Machine-learning estimates, not calculations

## zinc-blende GaAs (space group F-43m), Ca on Ga's site next to a vacancy of As
ML-estimated HSE06 results
remark: shallow levels aren't counted
transition level above valence band (+2/0): 0.23 eV

## monoclinic HfO2 (space group P21/c), C_Hf-S_O complex
surrogate HSE06 results
remark: shallow levels aren't counted
E(-2/-4) − E_VBM: 5.06 eV